| crystal | symmetry | case | theory | remark | result |
|---|---|---|---|---|---|
| Cs2AuP | Cmcm | - | ML-r²SCAN+rVV10 | - | hole mass 1.5 m_e |
| SrWON2 | Cc | (112) surface | ML-r2SCAN | - | ionization potential 5.2 eV |
| Cu4Al5Zr5Ca3 | No. 129 | - | ML-r2SCAN | - | plasma frequency 2.2 eV |
| AgCuLa2Se5 | No. 62 | - | ML-r²SCAN+rVV10 | without LO-TO splitting | highest zone-center phonon frequency 229 cm⁻¹ |
| BiY2As | No. 166 | - | ML-r²SCAN+rVV10 | - | predicted band gap 0.0 eV |
| Ru(0001) on a CdF2(111) substrate | - | - | ML-r²SCAN+rVV10 with HSE06 band edges | - | electron barrier 0.6 eV |
| Pd8InTe2 | Pca21 | - | ML-r2SCAN | - | formation energy -0.4 eV per atom |
| Ba10Li12Cu18Sb25 | I4/mmm | (105) surface | ML-r2SCAN | - | surface energy 0.6 J/m² |
| amorphous In87Sn10Ga3 oxide | - | - | ML-r2SCAN | a learned potential made the glass | static dielectric constant 16 |
| In13.2Si12La8.1Sr5.4O61.3 glass | - | - | ML-r2SCAN | a learned potential made the glass | static dielectric constant 14 |
| Zr20.3Hf6.7Ge6.3O66.7 glass | - | - | ML-r²SCAN+rVV10 | a learned potential made the glass | density 6.1 g/cm³ |
| Zn3Pd2Ir | No. 123 | (001)-oriented surface | ML-RPBE | - | adsorption energy of N by RPBE 1.2 eV |
| monolayer WSi2N4 on In(101) | - | - | ML-r²SCAN+rVV10 | - | unrelaxed work of separation 0.3 J/m² |
| CsRb6H12Pt3Au | No. 2 | (111)-oriented surface, from the bulk band edges | ML-HSE06 | - | ionization potential 3.5 eV |
| BaGe0.5Sn0.5O3/NaNbO3 heterostructure grown on CaHf0.25Sn0.75O3(001) | - | - | an ML model of a dielectric-dependent hybrid+SOC | this method failed a lab check | electron barrier from the first layer into the second 1.2 eV |
| Na4HI2Cl | No. 10 | - | ML-r²SCAN+rVV10 | - | hole mass 2.4 m_e |